# Predictions of a model fitted to DFT for real and hypothetical materials (not calculations)

[an ML model of a learned potential] amorphous SiSbSe (atomic ratio Si:Sb:Se = 11:10:79): density = 4.09 g/cm3
[ML-r²SCAN] LiAlSnTa2WO12 [P-421m]: modulus of rigidity = 92 GPa